Calculated results with some random noise added

HfO2 (Pca21), N on O's site next to Ta on Hf's site by approximate HSE → binding energy (positive if they attract) (between neutral defects) 3.82 eV
4H-silicon carbide (P63mc), C(Si)–N(i) pair by approximate HSE (remark: the host may rearrange around C_Si–N_i(+3); C_Si–N_i(+2) can rearrange into a lower defect; the host may rearrange around C_Si–N_i(+2); C_Si–N_i can rearrange into a lower defect) → transition level above valence band (+3/+2) 0.45 eV